In place of calculations or measurements, all entries below give a machine-learned model's estimate of what the named method would yield. Some random noise has been added.

For a system consisting of the B-on-Si substitution in the interfacial region of Hf$_{5}$Ge$_{3}$/Si(001) (remark: an idealized interface), the ML-predicted r²SCAN energy of segregation (dopant at the optimal interface site minus dopant in the semiconductor) is -1.1 eV.
We consider Pd(001) bonded to MgO(110) with 5.4 atoms of H per square nanometre in between (remark: not checked against measurements), for which the ML-predicted r²SCAN separation energy per unit area (after relaxation, impurity kept on the side that minimizes the energy) is 1.54 J/m2.
For a defect pair of Co substituting for Zn and Fe substituting for Zn (CoZn–FeZn) in zinc-blende ZnSe, the binding energy (positive if they attract) (between neutral defects) at the ML-predicted HSE06 level of theory is 1.4 eV.
For Ce(111) bonded to PtCoO$_{2}$(11-20) with C at an areal density of 12.7 nm^-2 in between (remark: this method has passed no lab check, and failed one on pairs that react), the separation energy per unit area (after relaxation, impurity kept on the side that minimizes the energy) at the ML-predicted r2SCAN+rVV10 level of theory is 2.0 J/m2.
